| Compound | Space group | Method | Q$_{LSP}$ (−ε′/ε″) at 633 nm |
|---|---|---|---|
| Y$_3$Sn$_3$Rh$_2$Ag | P-62m | ML-r2SCAN | 0.0 |
| SrMg$_4$Pt$_2$ | P4$_2$/mnm | ML-r2SCAN | 0.7 |
| Ca5Rh2Sb | I4mm | ML-r2SCAN | 0.0 |
| VMnRuGe | F-43m | ML-r2SCAN | 0.0 |
| ZrTl$_3$ | Pm-3m | ML-r2SCAN | 0.3 |
| Hf3Ni2Zn3 | P-62m | ML-r2SCAN | 0.1 |
| Sc2Al4InGa6Pd3 | C2 | ML-r2SCAN | 0.1 |
| Sc$_4$IrPt$_3$ | Pmmm | ML-r2SCAN | 0.9 |
| MgSr$_2$Al$_9$ | P6$_3$/mmc | ML-r2SCAN | 0.5 |
| La$_6$RuRh | R-3 | ML-r2SCAN | 0.2 |
| CaIr$_2$AlGa$_4$ | P-42m | ML-r2SCAN | 0.4 |
| YNi$_4$Zn$_8$ | C2/m | ML-r2SCAN | 0.3 |
| LiTaNb$_2$ | Cmmm | ML-r2SCAN | 0.5 |
| Be$_2$Pt$_3$Ga$_2$ | Pbam | ML-r2SCAN | 0.3 |
| BaNiPdGa | R3m | ML-r2SCAN | 0.3 |
| Mn$_7$Fe$_{17}$Co$_2$Si$_3$P$_7$ | P3m1 | ML-r2SCAN | 0.0 |
| LaSc$_3$Pd$_4$Au$_4$ | C2 | ML-r2SCAN | 0.1 |
| Ru$_4$Rh$_2$Pt$_3$ | C2/m | ML-r2SCAN | 0.9 |
| Sr4Al8NiMoRh2 | I-4m2 | ML-r2SCAN | 0.1 |
| Ni2Zn3Ge | Fd-3m | ML-r2SCAN | 0.2 |
| TiFeRh$_4$ | Cmmm | ML-r2SCAN | 0.1 |
| AgGeAsS | R3m | ML-r2SCAN | 0.0 |
| Ba$_2$O$_3$CuHg$_4$ | P-4m2 | ML-r2SCAN | 0.0 |
| K$_6$Ca$_3$Mn$_9$Cu$_6$Hg$_{22}$ | P6/mmm | ML-r2SCAN | 0.4 |